ML-DFT (r2SCAN) gives BaNb2O6 in Pmma an electronic permittivity of 5.19. ML-DFT (r2SCAN) predicts that TlCd2F5 in Cmcm has an electronic permittivity of 2.76. ML-DFT (r2SCAN) predicts that Na4MoO5 in P21/c has an electronic permittivity of 3.23. ML-hybrid DFT (HSE06) predicts that RbAcSiTe4 in P21/m has an electronic permittivity of 5.91. ML-DFT (r2SCAN) predicts that GePoO4 in P3m1 has an electronic permittivity by r2SCAN of 4.97. ML-DFT (r2SCAN) predicts that CsThPaSe2S3 in Pm-3m has an electronic permittivity by r2SCAN of 6.88. ML-hybrid DFT (HSE06) gives BaB2Te4 in Cc an electronic permittivity of 6.63. ML-r2SCAN and r2SCAN+rVV10 predicts that Tl2HgCl4 in P4/mmm has an electronic permittivity of 4.06. ML-hybrid DFT (HSE06) gives Ge2O3Se in C2 an electronic permittivity of 3.50. ML-DFT (r2SCAN) predicts that Nd3Si6N11 in P4bm has an electronic permittivity of 5.04. ML-DFT (r2SCAN) predicts that AgBiSeS in Cc has an electronic permittivity of 13.3. ML-r2SCAN and r2SCAN+rVV10 predicts that Sr3GeTeS4 in Cmcm has an electronic permittivity of 5.17. ML-r2SCAN and HSE06 predicts that LaTeF in R-3m has an electronic permittivity of 6.10. ML-DFT (r2SCAN) gives CdCo2SnP4 in I-4 an electronic permittivity by r2SCAN of 16.5. ML-DFT (r2SCAN) gives Ba4PdO6 in R-3c an electronic permittivity by r2SCAN of 4.97. ML-DFT (r2SCAN) gives AgB2AsSe2 in I-4m2 an electronic permittivity by r2SCAN of 9.3. ML-hybrid DFT (HSE06) gives Na2CrMoO4 in P2/m an electronic permittivity of 4.32. ML-hybrid DFT (HSE06) predicts that SrFe3(CO3)4 in R3 has an electronic permittivity of 2.98. ML-DFT (r2SCAN) gives KScHBV2O9 in P-1 an electronic permittivity of 3.26. ML-DFT (r2SCAN) predicts that FeF3 in P1 has an electronic permittivity by r2SCAN of 2.82. ML-hybrid DFT (HSE06) predicts that NaPO3 in P-1 has an electronic permittivity of 2.25. ML-DFT (r2SCAN) gives LiTm2AsS5 in R-3m an electronic permittivity of 7.69. ML-hybrid DFT (HSE06) predicts that Ba9Si7Te5Se18 in P21/c has an electronic permittivity of 5.66. ML-DFT (r2SCAN) gives SrMgBiAsO7 in P1 an electronic permittivity of 3.91.